ML estimates for real and hypothetical materials.

ML-DFT-r2SCAN run on HfZrBe2As12 (P1, triclinic) finished: ωp,min = 0.83 eV
ML-DFT-r2SCAN run on MnAlAgAu8 (Cmcm, orthorhombic) finished: ωp,min = 5.09 eV
ML-r²SCAN+rVV10 run on Ta3Ge (P42/n) finished: ωp,min = 1.67 eV
ML-DFT-r2SCAN run on Y3CaMg12 (P4/mmm, tetragonal) finished: ωp,min = 4.27 eV
ML-DFT-r2SCAN run on MgTiNi2 (P4/mmm, tetragonal) finished: ωp,min = 4.46 eV
ML-DFT-r2SCAN run on Sr3Ag3In (P-1) finished: ωp,min = 2.10 eV
ML-DFT-r2SCAN run on TaWRhPt (Pmmm) finished: ωp,min = 6.15 eV
ML-DFT-r2SCAN run on Ta12Zn (R-3m, rhombohedral) finished: ωp,min = 2.10 eV
ML-DFT-r2SCAN run on Sr15Ag2IrRu2Au4 (C2/c, monoclinic) finished: ωp,min = 1.47 eV
ML-DFT-r2SCAN run on SrFeAsO (Imm2, orthorhombic) finished: ωp,min = 0.26 eV
ML-r²SCAN+rVV10 run on Nb3NiSeS7 (R3m, rhombohedral) finished: ωp,min = 0.34 eV
ML-DFT-r2SCAN run on WS5Pt6 (Cmmm, orthorhombic) finished: ωp,min = 1.39 eV
ML-DFT-r2SCAN run on Mn2CuAu (Pmmm, orthorhombic) finished: ωp,min = 3.91 eV
ML-DFT-r2SCAN run on Ba2SrZn9 (R-3m) finished: ωp,min = 3.84 eV
ML-DFT-r2SCAN run on Sr2AgGe3Ga4 (P-4m2, tetragonal) finished: ωp,min = 1.54 eV
ML-DFT-r2SCAN run on Ca2Pt4MgRh3 (P-4m2, tetragonal) finished: ωp,min = 3.20 eV